the VSb2/AlGaN2(0001) contact was studied in ML-r2SCAN with HSE06 band edges (remark: this method failed a lab check), where its electron barrier height equals 1.2 eV.
the Nb5Si3/c-BN(001) contact was studied in ML-r2SCAN with HSE06 band edges (remark: this method failed a lab check), where its electron barrier height equals 3.2 eV.
Within ML-r2SCAN with HSE06 band edges, the Cd/SiGe(100) contact (remark: this method failed a lab check) is found to have an electron barrier height of 0.9 eV.
Within ML-r2SCAN with HSE06 band edges, the LaPd5/AlGaAs2(110) contact (remark: this method failed a lab check) is found to have an electron barrier height of 1.0 eV.